{"compound": "amorphous SiO2–MgO–TiO2 (59 mol% SiO2, 29 mol% MgO, 12 mol% TiO2)", "method": "an ML model of a learned potential", "density [g/cm³]": 2.54}
{"compound": "amorphous As24Sb5Se71", "method": "an ML model of a learned potential", "density [g/cm³]": 4.36}
{"compound": "amorphous Ga19Si3Se78", "method": "an ML model of a learned potential", "density [g/cm³]": 4.25}
{"compound": "amorphous Y0.5Si0.36Ta0.14O1.21N0.4", "method": "an ML model of a learned potential", "density [g/cm³]": 4.97}
{"compound": "amorphous Sb46Sc37Ta17 oxynitride with 21% N", "method": "an ML model of a learned potential", "density [g/cm³]": 5.37}
{"compound": "amorphous La2O3–Al2O3–SiO2–Ta2O5 (55.3 mol% La2O3, 14.9 mol% Al2O3, 24.6 mol% SiO2, 5.3 mol% Ta2O5)", "method": "an ML model of a learned potential", "density [g/cm³]": 5.49}
{"compound": "amorphous In15Si19S66 (at.%)", "method": "an ML model of a learned potential", "density [g/cm³]": 2.55}
{"compound": "amorphous TeO2–La2O3–MgO (66.7 mol% TeO2, 25.8 mol% La2O3, 7.5 mol% MgO)", "method": "an ML model of a learned potential", "density [g/cm³]": 5.17}
{"compound": "amorphous Ga12Si8S44Se36", "method": "an ML model of a learned potential", "density [g/cm³]": 3.06}
{"compound": "amorphous SiO2–Y2O3–Ta2O5 (55.1 mol% SiO2, 25.4 mol% Y2O3, 19.6 mol% Ta2O5)", "method": "an ML model of a learned potential", "density [g/cm³]": 4.91}
{"compound": "amorphous Sb37Se40S23 (at.%)", "method": "an ML model of a learned potential", "density [g/cm³]": 4.79}
{"compound": "amorphous Ge9Sb13Se48S30 (at.%)", "method": "an ML model of a learned potential", "density [g/cm³]": 3.88}
{"compound": "amorphous S24As7Sb17Te52", "method": "an ML model of a learned potential", "density [g/cm³]": 5.19}
{"compound": "amorphous Ge6Sb41Se53 (at.%)", "method": "an ML model of a learned potential", "density [g/cm³]": 5.17}
{"compound": "amorphous Ga7Si11Se82 (at.%)", "method": "an ML model of a learned potential", "density [g/cm³]": 3.86}
{"compound": "amorphous Si0.4Mg0.35La0.25O0.78N0.5", "method": "an ML model of a learned potential", "density [g/cm³]": 4.07}